UH₈C₁₄Se₃O₃ (P1̄, no. 2) was studied in ML-r2SCAN+rVV10, where its shear elastic modulus equals 8.6 GPa.
Within ML-r²SCAN, Al₅Co₂Cu₅Pt₃ (P2₁/c, no. 14) is found to have a shear elastic modulus of 65 GPa.
Within ML-r²SCAN, Ra4Sn11PoO16 (P1) is found to have a shear elastic modulus of 15.4 GPa.
Rb3Y2Tl3Sb4S12 (C2/m) was studied in ML-r2SCAN+rVV10, where its shear elastic modulus equals 17.6 GPa.
Cr(BF₄)F₂ (R3m, no. 160) was studied in ML-r2SCAN+U, where its shear elastic modulus equals 26.2 GPa.
Within ML-r²SCAN, Mo₂WSi₂ (P4/mbm, no. 127) is found to have a shear elastic modulus of 117 GPa.
Within ML-r²SCAN, MgAl2Ge6O16 (P1) is found to have a shear elastic modulus of 31.8 GPa.
Sr₅InZn₂ (I4/mcm, no. 140) was studied in ML-r²SCAN, where its shear elastic modulus equals 11.5 GPa.
Within ML-r2SCAN+rVV10, platinous sulfide (P2₁/c, no. 14) is found to have a shear elastic modulus of 50 GPa.
Within ML-r²SCAN, MgPt₃Zn₂ (Cmmm, no. 65) is found to have a shear elastic modulus of 75 GPa.
PbAl2(SeO3)4 (P1) was studied in ML-r²SCAN, where its shear elastic modulus equals 36.1 GPa.
Within ML-r2SCAN+rVV10, GeMgAlOF₅ (Pca2₁, no. 29) is found to have a shear elastic modulus of 39.9 GPa.
TiB₃N (I4/mmm, no. 139) was studied in ML-r²SCAN, where its shear elastic modulus equals 196 GPa.
ScGeNbO₆ (Cm, no. 8) was studied in ML-r2SCAN+rVV10, where its shear elastic modulus equals 87 GPa.
Within ML-r²SCAN, Ag₂ZnSiTe₄ (I4̄, no. 82) is found to have a shear elastic modulus of 17.3 GPa.
Within ML-r²SCAN, TaTiNi2H6 (Amm2) is found to have a shear elastic modulus of 64 GPa.
Within ML-r²SCAN, AgRhSe₄ (P2/m, no. 10) is found to have a shear elastic modulus of 28.4 GPa.
Within ML-r²SCAN, Ta₂Ag₆I₃ClF₁₂ (P1, no. 1) is found to have a shear elastic modulus of 6.3 GPa.
Ca₂MnCrCo₂Si₄ (P4̄m2, no. 115) was studied in ML-r²SCAN, where its shear elastic modulus equals 67 GPa.
Sc6Ru5Au (Immm) was studied in ML-r²SCAN, where its shear elastic modulus equals 64 GPa.
Ca₆TiO₈ (Fm3̄m, no. 225) was studied in ML-r²SCAN, where its shear elastic modulus equals 77 GPa.
Within ML-r2SCAN+rVV10, ordered Ba₀.₅Ca₀.₅Sb₂ (Pm, no. 6) is found to have a shear elastic modulus of 20.4 GPa.
ordered Sr₀.₅Ca₀.₅Al₂As₂ (R32, no. 155) was studied in ML-r2SCAN+rVV10, where its shear elastic modulus equals 41.9 GPa.
Ba₃Zr₂Te₇ (I4/mmm, no. 139) was studied in ML-r2SCAN+rVV10, where its shear elastic modulus equals 20.0 GPa.
B16H16PdN2O4 (P-1) was studied in ML-r2SCAN+rVV10, where its shear elastic modulus equals 5.9 GPa.
LaCoNiSi₂ (I4̄m2, no. 119) was studied in ML-r²SCAN, where its shear elastic modulus equals 77 GPa.
Nb₃FeMo (C2/m, no. 12) was studied in ML-r²SCAN, where its shear elastic modulus equals 65 GPa.
Within ML-r2SCAN+U, CuMnSbO₆ (P3̄1c, no. 163) is found to have a shear elastic modulus of 81 GPa.
Within ML-r2SCAN+rVV10, Lu₂AgI₇ (P6₃/mmc, no. 194) is found to have a shear elastic modulus of 7.2 GPa.
Within ML-r²SCAN, Sr₃Ca₂Ir₂ (C2/m, no. 12) is found to have a shear elastic modulus of 15.8 GPa.
Within ML-r²SCAN, V3Ru5OsMn (Cmmm) is found to have a shear elastic modulus of 124 GPa.
Within ML-r2SCAN+rVV10, CaGa2SiAs4 (I-42m) is found to have a shear elastic modulus of 17.0 GPa.